Calculated results with some random noise added

- 4H-carborundum, Va_C–F_C center: approximate HSE binding energy (positive if they attract) (F_C(+1) + v_C(+2) → F_C–v_C(+3)) 0.76 eV
- wurtzite aluminium nitride (space group P63mc, #186), Zr_Al–Be_Al center: approximate HSE binding energy (positive if they attract) (between neutral defects) 4.41 eV
- alpha-aluminium oxide, Zr_Al–Zn_Al center: approximate HSE binding energy (positive if they attract) (Zn_Al(-1) + Zr_Al(0) → Zn_Al–Zr_Al(-1)) 0.49 eV
- tetragonal strontium titanium oxide, H_i–F_O center: approximate HSE (remark: sensitive to the host's soft mode; the perfect host can distort, which the reference lacks) binding energy (positive if they attract) (F_O(+1) + H_i(+1) → F_O–H_i(+2)) -0.02 eV
- α-quartz SiO2 (space group P3221), Hf on Si's site next to interstitial F: approximate HSE (remark: Hf_Si–F_i can rearrange into a lower defect; F_i can rearrange into a lower defect) binding energy (positive if they attract) (Fermi level at the conduction band's bottom) 0.85 eV
- HfZrO4 (space group Pc), W on Hf's site next to a vacancy of O, an ordered alloy: approximate HSE binding energy (positive if they attract) (W_Hf(-2) + v_O(0) → W_Hf–v_O(-2)) 1.65 eV
- B4 zinc monoxide, H_i–Na_Zn center: approximate HSE (remark: a level of Na_Zn may be missing) binding energy (positive if they attract) (Na_Zn(-1) + H_i(+1) → Na_Zn–H_i(0)) 1.03 eV
- monoclinic HfO2 (space group P21/c), Ti on Hf's site next to interstitial Li: approximate HSE binding energy (positive if they attract) (Fermi level at the host's own trapped hole's level) 0.44 eV
- carbon (space group Fd-3m, #227), Ge_C–Al_C center: approximate HSE binding energy (positive if they attract) (Fermi level at mid-gap) -2.78 eV
- wurtzite gallium mononitride, H_i–Fe_Ga center: approximate HSE binding energy (positive if they attract) (between neutral defects) 2.47 eV
- zinc-blende SiGe (space group F-43m), Sb on Si's site next to interstitial H, an ordered alloy: approximate HSE (remark: Sb_Si–H_i(0) can rearrange into a lower defect; Sb_Si–H_i can rearrange into a lower defect) binding energy (positive if they attract) (between neutral defects) 1.54 eV
- rhombohedral perovskite lanthanum aluminum oxide, Va_Al–N_O center: approximate HSE binding energy (positive if they attract) (N_O(-1) + v_Al(-3) → N_O–v_Al(-4)) -1.09 eV
- bixbyite indium sesquioxide (space group Ia-3, #206), H_i–Ge_In center: approximate HSE binding energy (positive if they attract) (Fermi level at the host's own trapped hole's level) -0.14 eV
- zinc blende gallium monophosphide, H_i–Va_P center: approximate HSE (remark: v_P–H_i can rearrange into a lower defect; v_P can rearrange into a lower defect) binding energy (positive if they attract) (Fermi level at mid-gap) 1.99 eV
- β-gallia, S_O–C_O center: approximate HSE (remark: C_O–S_O(+4) may not be converged; the host may rearrange around C_O–S_O(+4)) binding energy (positive if they attract) (C_O(+4) + S_O(0) → C_O–S_O(+4)) -0.5 eV
- h-BN (space group P63/mmc), Al on B's site next to B on N's site: approximate HSE binding energy (positive if they attract) (Al_B(0) + B_N(-2) → Al_B–B_N(-2)) 0.44 eV
- monoclinic zirconium oxide (space group P21/c, #14), Sr_Zr–Ga_Zr center: approximate HSE binding energy (positive if they attract) (Ga_Zr(-1) + Sr_Zr(-2) → Ga_Zr–Sr_Zr(-3)) 0.31 eV
- c-elemental silicon, C_i–Ga_Si center: approximate HSE binding energy (positive if they attract) (Ga_Si(-1) + C_i(0) → Ga_Si–C_i(-1)) 0.38 eV
- 2H-WSe2 (space group P63/mmc), N on Se's site next to a vacancy of W: approximate HSE binding energy (positive if they attract) (N_Se(-1) + v_W(-1) → N_Se–v_W(-2)) -0.12 eV
- beta-trisilicon tetranitride, Mg_Si–C_N center: approximate HSE (remark: C_N–Mg_Si can rearrange into a lower defect) binding energy (positive if they attract) (between neutral defects) 1.88 eV
- cubic cadmium(II) telluride, P_Te–Ag_Cd center: approximate HSE binding energy (positive if they attract) (Ag_Cd(-1) + P_Te(-1) → Ag_Cd–P_Te(-2)) -0.6 eV
- fluorite calcium difluoride, Va_Ca–La_Ca center: approximate HSE (remark: the host may rearrange around La_Ca–v_Ca(+1); the host may rearrange around v_Ca(0)) binding energy (positive if they attract) (La_Ca(+1) + v_Ca(0) → La_Ca–v_Ca(+1)) 0.36 eV
- hafnium(IV) silicate (space group I41/amd, #141), Va_O–Va_Hf center: approximate HSE (remark: v_Hf–v_O(-4) may not be converged; v_Hf(-4) may not be converged; some electrons of v_O(-3) may be the host's own) binding energy (positive if they attract) (Fermi level at the conduction band's bottom) -1.25 eV
- alpha-quartz germanium oxide (space group P3121, #152), Y_Ge–F_O center: approximate HSE (remark: Y_Ge can rearrange into a lower defect) binding energy (positive if they attract) (F_O(+1) + Y_Ge(0) → F_O–Y_Ge(+1)) 1.26 eV
- periclase (magnesium monoxide), Sc_Mg–Sc_Mg center: approximate HSE binding energy (positive if they attract) (Sc_Mg(+1) + Sc_Mg(+1) → Sc_Mg–Sc_Mg(+2)) -0.25 eV
- ZnTe (space group F-43m), vacancy of Zn next to interstitial H: approximate HSE binding energy (positive if they attract) (v_Zn(-2) + H_i(+1) → v_Zn–H_i(-1)) 1.62 eV
- zinc blende gallium monoarsenide (space group F-43m, #216), Si_As–Be_Ga center: approximate HSE binding energy (positive if they attract) (between neutral defects) 0.39 eV
- cubic Y2O3 (space group Ia-3), Ca on Y's site next to Ge on Y's site: approximate HSE (remark: the host may rearrange around Ca_Y(+1)) binding energy (positive if they attract) (Ca_Y(+1) + Ge_Y(+1) → Ca_Y–Ge_Y(+2)) 0.8 eV
- tungstenite (tungsten(IV) sulfide) (space group P63/mmc, #194), Va_S–Ta_W center: approximate HSE binding energy (positive if they attract) (between neutral defects) -0.31 eV
- diamond-cubic germanium, P_Ge–Ga_Ge center: approximate HSE binding energy (positive if they attract) (Fermi level at the valence band's top) 0.51 eV
- zinc blende gallium(III) antimonide, Va_Sb–Va_Ga center: approximate HSE (remark: v_Sb can rearrange into a lower defect) binding energy (positive if they attract) (Fermi level at mid-gap) 1.85 eV